Predictions of a model fitted to DFT for possibly hypothetical materials (not calculations).

Ba3Pt4As4 (#71), (015)-oriented surface | ML-r²SCAN | work function: 3.36 eV
RaTm2O4 (Cmcm), Mg on Tm's site | ML-DD-RSH-CAM (remark: further charges may be stable; 4f levels left out) | transition level above valence band (0/-1): 1.94 eV
Na3Nd5Ni4Pd2Se12 (#8) | ML-PBEsol | shear modulus: 27.6 GPa
kesterite silver zinc tin sulfide, nickel substituting for tin (Ni_Sn) | ML-HSE06 (remark: further charges may be stable) | transition level above valence band (0/-1): 0.40 eV
Ga(010) on Li2SiO3(100) (lithium metasilicate structure) | ML-r2SCAN+rVV10 with HSE06 band edges | electron barrier: 4.09 eV
CrAu4 (#4), (20-1)-oriented surface | ML-r²SCAN | work function: 4.88 eV
YLuO3/Ca0.5Pb0.5Hf0.75Ti0.25O3 heterostructure, strained to K0.5Ag0.5NbO3 (001) | an ML model of a dielectric-dependent hybrid + SOC (remark: this method failed a lab check) | electron barrier from the first layer into the second: -2.42 eV
Hg2BiFeS5 (Pnma) | ML-HSE06 | electronic permittivity: 8.3
Au (P63/mmc), dilute Pt solute | ML-r²SCAN | heat of solution from its element: 0.13 eV
Cu (110)/Bi2Se3 monolayer | ML-r2SCAN+rVV10 with HSE06 band edges (remark: this method failed a lab check) | electron barrier: -0.81 eV
CaPd3Au (#8) | ML-r²SCAN | predicted band gap: 0.00 eV
β-Ga2O3/β-Al1.25In0.5Ga0.25O3 heterostructure, strained to β-Al0.5Ga1.5O3 (001) | an ML model of a dielectric-dependent hybrid + SOC (remark: this method failed a lab check) | electron barrier from the first layer into the second: 0.40 eV
GdFe3B2 (#31) | ML-r²SCAN | bulk modulus: 158 GPa
AlAs0.875P0.125/AlAs0.9375Sb0.0625 heterostructure, strained to CdS0.8125Te0.1875 (001) | ML-HSE06 + SOC (remark: this method failed a lab check) | electron barrier from the first layer into the second: 0.09 eV
Y5SiGe2 (#193) | ML-r²SCAN | resistivity at 300 K: 138 μΩ cm
Al2ZnGe4Se2S8 (P21/c) | ML-HSE06 | predicted band gap: 2.32 eV